Estimates from a network trained on simulations for real and hypothetical materials:

Pd-Ga compound Pd4Ga in R-3m, No. 166 / ML-r²SCAN / plasma frequency 5.7 eV
NbC on Ga2AsP(110) / ML-r²SCAN / interface energy 0.7 J/m²
Y6MgTa3Cd2Sb12 in Cmmm, No. 65 / ML-r2SCAN, quasi-harmonic to first order / mean linear thermal expansion at 300 K by r2SCAN 11 10⁻⁶/K
Co3Nb on amorphous HfO2 with 4.5 O/nm² between them / ML-r²SCAN (remark: a learned potential made the glass; this method failed a lab check) / effective work function 4.5 eV